Within ML-r²SCAN+rVV10, amorphous Si48P27Al25 oxide (remark: a learned potential made the glass) is found to have a density of 2.34 g/cm³.
TiOs on a CdS (0001) substrate was studied in ML-r²SCAN with HSE06 band edges (remark: this method failed a lab check), where its electron barrier equals -0.23 eV.
Within ML-r2SCAN, the Sm2HoSi2(101) surface in P4/mbm is found to have a surface energy of 1.33 J/m².
Within ML-HSE06, the (02-21) surface of MgNbO3 in R-3 (from the bulk band edges) is found to have an ionization potential of 4.25 eV.
the triclinic HfZrO4 (001) [baddeleyite (001)]/AgCu2PS4 (110) heterojunction was studied in ML-r²SCAN+rVV10 with HSE06 band edges, where its valence offset (film less substrate) equals -2.38 eV.
Within ML-r²SCAN+rVV10, Zr15ReO32 in P1 is found to have a mean electron mass of 16.6 electron masses.
Within ML-r²SCAN+rVV10 with HSE06 band edges, the TbZn (110)/Nd2O2S (0001) interface (remark: this method failed a lab check; 4f levels left out) is found to have an electron barrier of 0.63 eV.
A (01-12)-oriented surface of La2Te3 (dilanthanum tritelluride) in R-3c was studied in ML-BEEF-vdW, on RPBE's structures, where its adsorption energy of O by BEEF-vdW equals 0.27 eV.
Within ML-r²SCAN with HSE06's shift, amorphous V81Ge19 oxide (remark: a learned potential made the glass; this method failed a lab check) is found to have an estimated Tauc gap of 3.98 eV.
Rb2MnS2 in Ibam was studied in ML-r²SCAN+rVV10 (remark: without LO-TO splitting), where its top optical phonon equals 304 cm⁻¹.
Within ML-r2SCAN, the Ba3Ta5O15(212) surface in P4/mbm is found to have a surface energy of 1.18 J/m².
Within ML-r2SCAN, Cu2FeC in Pnma is found to have a plasma frequency of 2.38 eV.
InIr on amorphous Al2O3 was studied in ML-r2SCAN (remark: a learned potential made the glass; this method failed a lab check), where its effective work function equals 4.15 eV.
Within ML-r²SCAN+rVV10, amorphous B60Y40 at 2.196 g/cm³ (remark: a learned potential made the glass) is found to have a Young's modulus of 110 GPa.
Within ML-r²SCAN+U, Ca2CoThO6 in P-1 is found to have an energy of formation of -2.85 eV per atom.
Within ML-r2SCAN, SnGe3Bi4F20 in Pc is found to have a static permittivity of 22.5.
Within ML-r2SCAN, the (0001) surface of Ba2CaC6O6N6 in R-3 is found to have an ionization potential of 5.71 eV.
Within ML-HSE06 + SOC, the In0.75Ga0.25As0.5P0.5/Zn0.5Cd0.5S interface on GaAs0.4375Sb0.5625(110) (remark: this method failed a lab check) is found to have an electron barrier from the first layer into the second of 0.09 eV.
Within ML-HSE06, Hg2CdMgS4 in P-42m is found to have an estimated band gap of 1.72 eV.
Within an ML model of the study of adsorption in HSE06+D4 (starting from r²SCAN+rVV10's structures), the (100) surface of InCuO in C2/m is found to have an adsorption energy of Cl by HSE06+D4 of -0.59 eV.
Within ML-HSE06, a vanadium atom occupying a Zr lattice site in NaCuZrS3 in Cmcm (remark: further charges may be stable) is found to have a transition level above valence band (+1/0) of 0.01 eV.
A N atom occupying a Se lattice site in Na2CaSe2 in Cmc21 (growth conditions most conducive to defect formation) was studied in ML-r²SCAN with HSE06 band edges (remark: further charges may be stable), where its formation energy with Fermi level in mid gap equals 2.09 eV.
Within ML-r2SCAN, Ba3SrSc2Sb2O12 in P21/m is found to have an estimated band gap of 4.14 eV.
amorphous SiO2/HfO2 with a mixed-oxide dipole layer (50% Nd, 50% Sc) was studied in ML-r2SCAN (remark: a learned potential made the glass; this method failed a lab check; the HfO2 is largely crystalline), where its threshold shift equals -0.381 V.